{"compound": "LaHfOx glass (La:Hf = 94:6)", "method": "ML-r2SCAN+rVV10", "remark": "a learned potential made the glass", "formation energy [eV/atom]": -3.67}
{"compound": "amorphous Sc37Hf34Al21W8 oxynitride with 19% N", "method": "ML-r2SCAN+rVV10", "remark": "a learned potential made the glass", "formation energy [eV/atom]": -3.14}